# Output of a DFT surrogate

trigonal Ga2Ru3Th (space group P-3m1) by ML-r2SCAN => fraction of incident sunlight absorbed by an opaque specimen 44.2 %